Estimated by a model fitted to DFT

Within ML-predicted HSE06, Ag on Si's site next to Ge on Si's site in silicon (remark: shallow levels aren't counted) is found to have a transition level above valence band (0/-1) of 0.79 eV.
The 1NN complex of substitutional Be on the Zr site with the W_Zr substitutional defect in monoclinic ZrO2 was studied in surrogate HSE06 (remark: shallow levels aren't counted), where its +2/0 charge-state transition energy above the VBM equals 1.03 eV.
Within ML-predicted HSE06, an antimony atom occupying a scandium site next to an extra, interstitial copper atom in cubic Sc2O3 (space group Ia-3) (remark: shallow levels aren't counted) is found to have a location of ε(+4/+3) above the valence band edge of 1.59 eV.
Within estimated HSE06, the Ge_In-O_P complex in zinc-blende InP (remark: shallow levels aren't counted) is found to have a transition level above valence band (+2/+1) of 0.68 eV.
Within ML-predicted HSE06, a nearest-neighbor pair of Si substituting for Hf and an Ag atom occupying a Hf site in Hf0.5Zr0.5O2 in hafnia's polar orthorhombic form, with Hf and Zr in alternate (001) planes (remark: shallow levels aren't counted) is found to have a 0/-1 level relative to the VBM of 1.01 eV.
Within ML-predicted HSE06, Li on the Hf sublattice as a nearest neighbour of Ag on the Hf sublattice in monoclinic HfO2 (remark: shallow levels aren't counted) is found to have a transition level above valence band (+1/0) of 0.53 eV.
Within ML-estimated HSE06, the Cu-on-Ga substitution and an interstitial Ga atom on neighbouring sites in wurtzite GaN (remark: shallow levels aren't counted) is found to have a thermodynamic charge transition level (+2/+1) from the valence band of 0.06 eV.
Within ML-estimated HSE06, interstitial Co paired with the Cl-on-Ge substitution at nearest-neighbour distance in germanium (remark: shallow levels aren't counted) is found to have a +2/+1 ionization level above the VBM of 0.22 eV.
Within ML-HSE06, one F atom in place of a host O atom with the Fe_Y substitutional defect as its nearest neighbour in cubic Y2O3 (remark: shallow levels aren't counted) is found to have a thermodynamic -1/-2 level above the valence band of 5.33 eV.
Within ML-HSE06, Bi replacing a C atom paired with a H interstitial in diamond (remark: shallow levels aren't counted) is found to have a transition level above valence band (0/-1) of 5.01 eV.
The nearest-neighbour pair of a single As atom replacing C and In occupying one Si site in 4H-SiC was studied in ML-estimated HSE06 (remark: shallow levels aren't counted), where its transition level for +1/0 relative to the VBM equals 0.1 eV.
Within estimated HSE06, the Na_Ga-V_Ga pair in zinc-blende GaP (remark: shallow levels aren't counted) is found to have a transition level above valence band (-4/-5) of 2.19 eV.
A complex of an interstitial Na atom and one Cu atom in an interstitial position at nearest-neighbour separation in zinc-blende AlAs (space group F-43m) was studied in estimated HSE06 (remark: shallow levels aren't counted), where its position of the +2/0 level above the VBM equals 1.5 eV.
Within ML-predicted HSE06, a single As atom replacing Si adjacent to Cu on the Si sublattice in α-quartz SiO2 (remark: shallow levels aren't counted) is found to have a transition level above valence band (-1/-2) of 4.39 eV.
The C-on-Sn substitution directly beside one P atom in place of a host O atom in rutile SnO2 was studied in ML-estimated HSE06 (remark: shallow levels aren't counted), where its +5/+3 level relative to the VBM equals 1.1 eV.
Lanthanum at a gallium site next to a nitrogen atom occupying an oxygen site in InGaZnO4 (space group P2/m) (an ordered alloy) was studied in surrogate HSE06 (remark: shallow levels aren't counted), where its thermodynamic charge transition level (+4/+2) from the valence band equals 1.05 eV.
The Sr_Mg-N_i complex in B1 MgO was studied in ML-predicted HSE06 (remark: shallow levels aren't counted), where its energy of the +2/+1 transition above the valence band top equals 1.03 eV.
Within ML-HSE06, a tantalum atom occupying an aluminum site beside a hafnium atom occupying an aluminum site in α-Al2O3 (space group R-3c) (remark: shallow levels aren't counted) is found to have a ε(+1/0) above the valence band maximum of 6.16 eV.
A Br_O substitution paired with fluorine in place of one oxygen atom in hexagonal La2O3 was studied in ML-HSE06 (remark: shallow levels aren't counted), where its +2/0 ionization level above the VBM equals 4.51 eV.
Ba on Al's site next to Ba on Al's site in wurtzite AlN was studied in surrogate HSE06 (remark: shallow levels aren't counted), where its ε(-1/-2) above the valence band maximum equals 2.26 eV.
The complex formed by Mg incorporated on the Ti sublattice and a vanadium interstitial defect in rutile (TiO2) was studied in ML-predicted HSE (remark: shallow levels aren't counted), where its transition level above valence band (+3/+1) equals 0.35 eV.
Within surrogate HSE06, the Ge_B-Mg_B pair in cubic BN (remark: shallow levels aren't counted) is found to have a +1/0 level, VBM-referenced of 0.28 eV.
Within ML-predicted HSE06, Ga on As's site next to Ge on Ga's site in zinc-blende GaAs (remark: shallow levels aren't counted) is found to have a ε(0/-1) − E_V of 0.39 eV.
A complex of an interstitial Ni atom and Te substituting for O at nearest-neighbour separation in α-quartz GeO2 (space group P3121) was studied in ML-predicted HSE06 (remark: shallow levels aren't counted), where its ε(+5/+4) referenced to the valence band edge equals 0.02 eV.